# Predictions of a model fitted to DFT for real and hypothetical materials

formula & symmetry & case & theory & remark & result \\
\hline
interface of Zn$_{x}$Cd$_{1-x}$Se (x = 0.5625) with Hg$_{0.1875}$Zn$_{0.5}$Cd$_{0.3125}$Se, (001) orientation, at the in-plane lattice constant of AlP & - & - & ML-HSE06 + SOC & this method failed a lab check & conduction band lineup (Hg$_{0.1875}$Zn$_{0.5}$Cd$_{0.3125}$Se measured from Zn$_{0.5625}$Cd$_{0.4375}$Se) -0.3 eV \\
Ge2(CN2)N2 & P4 & - & ML-r²SCAN & - & formation energy per atom 0.0 eV atom⁻¹ \\
Ag$_{10}$Hg$_{3}$In$_{3}$ & P$\bar{3}$m1, trigonal & - & ML-r²SCAN & - & formation energy per atom 0.0 eV atom⁻¹ \\
Bi$_{2}$O$_{2}$Te & C2/c, monoclinic & Bi$_\text{Te}$ defect, at the defect's most favorable μ limit & ML-r2SCAN+rVV10 with HSE06 band edges & further charges may be stable & energy of defect formation with the Fermi level at the gap centre 0.6 eV \\